Surrogate-model predictions

We ran ML-r2SCAN+rVV10 on Pm-3m YZn(111) on P63/mmc WSe2(0001) (remark: this method failed a lab check: work of separation) and found that its work of separation (WoS) is 1.05 J/m^2.
When cubic LuMg(110)/rhombohedral Ba$_2$NF(10$\bar{1}$4) is calculated with ML-r2SCAN+rVV10 (remark: this method failed a lab check: work of separation), the work of separation (WoS) is 1.12 J/m^2.
When R-3c Ni3C(10-14) on Cmcm BaPd(010) is calculated with ML-r2SCAN+rVV10, the work of separation (WoS) is 2.01 J/m^2.
We ran ML-r2SCAN+rVV10 on cubic CsBr(110)/orthorhombic GeS(100) and found that its work of separation (WoS) is 0.29 J/m^2.
When Pm-3m MgPd(100) on Pm-3m TmMg(110) is calculated with ML-r2SCAN+rVV10, the work of separation (WoS) is 3.39 J/m^2.
When hexagonal AlB$_2$(10$\bar{1}$2)/monoclinic Ta$_2$Te$_3$(20$\bar{1}$) is calculated with ML-r2SCAN+rVV10, the work of separation (WoS) is 0.7 J/m^2.
When P-31m Ta2N(0001) on R-3c LaAlO3(0001) is calculated with ML-r2SCAN+rVV10 (remark: this method failed a lab check: work of separation), the work of separation (WoS) is 1.7 J/m^2.
We ran ML-r2SCAN+rVV10 on orthorhombic Y$_3$Ge$_5$(001)/cubic NaCl(100) (remark: this method failed a lab check: work of separation) and found that its work of separation (WoS) is 0.3 J/m^2.
When orthorhombic Ag$_2$BaSnS$_4$(010)/rhombohedral NaErS$_2$(0001) is calculated with ML-r2SCAN+rVV10, the work of separation (WoS) is 0.32 J/m^2.
When monoclinic Pt$_6$Si$_5$(001)/cubic GaSb(110) is calculated with ML-r2SCAN+rVV10 (remark: this method failed a lab check: work of separation), the work of separation (WoS) is 1.74 J/m^2.
When Pt(111) on a MoB$_2$(01$\bar{1}$2) (rhombohedral MoB$_2$ type) substrate is calculated with ML-r2SCAN+rVV10 (remark: this method has passed no lab check, and failed one on pairs that react), the interfacial cleavage energy is 4.08 J/m^2.
When R-3m Sb2Te2Se(0001) on I4/mmm KrF2(101) is calculated with ML-r2SCAN+rVV10, the work of separation (WoS) is 0.31 J/m^2.
When hexagonal ScB$_2$(10$\bar{1}$1)/rhombohedral NiBr$_2$(0001) is calculated with ML-r2SCAN+rVV10 (remark: this method failed a lab check: work of separation), the work of separation (WoS) is 0.54 J/m^2.
We ran ML-r2SCAN+rVV10 on hexagonal MgB$_2$(10$\bar{1}$0)/hexagonal MoTe$_2$(0001) (remark: this method failed a lab check: work of separation) and found that its work of separation (WoS) is 0.94 J/m^2.
When Fm-3m Pt(110) on P-3m1 Co2AlSi2(11-20) is calculated with ML-r2SCAN+rVV10, the work of separation (WoS) is 4.49 J/m^2.
We ran ML-r2SCAN+rVV10 on P6/mmm MgB2(10-10) on Pm-3m CsCl(110) (remark: this method failed a lab check: work of separation) and found that its work of separation (WoS) is 0.59 J/m^2.
We ran ML-r2SCAN+rVV10 on rhombohedral NaScO$_2$(0001)/hexagonal K$_3$Bi(10$\bar{1}$0) and found that its work of separation (WoS) is 0.98 J/m^2.
We ran ML-r2SCAN+rVV10 on hexagonal TiB$_2$(0001)/L21 Co$_2$FeAl(111) and found that its work of separation (WoS) is 5.08 J/m^2.
When rhombohedral Ni$_3$S$_2$(10$\bar{1}$1)/B2 TiRe(110) is calculated with ML-r2SCAN+rVV10, the work of separation (WoS) is 3.46 J/m^2.
When delafossite PtCoO$_2$(0001)/hexagonal Mg(10$\bar{1}$0) is calculated with ML-r2SCAN+rVV10, the work of separation (WoS) is 4.5 J/m^2.
We ran ML-r2SCAN+rVV10 on Fm-3m TaN(100) on P-4m2 CdZnTe2(100) [zincblende (110)] (remark: this method failed a lab check: work of separation) and found that its work of separation (WoS) is 0.81 J/m^2.
We ran ML-r2SCAN+rVV10 on hexagonal WN(0001)/fcc Pd(110) and found that its work of separation (WoS) is 4.96 J/m^2.
When orthorhombic ZrGe$_2$(010)/cubic AuZn(110) is calculated with ML-r2SCAN+rVV10, the work of separation (WoS) is 2.2 J/m^2.
We ran ML-r2SCAN+rVV10 on TiSi$_2$(111) [Fddd]/pyrite-type PdSb$_2$(111) and found that its work of separation (WoS) is 2.37 J/m^2.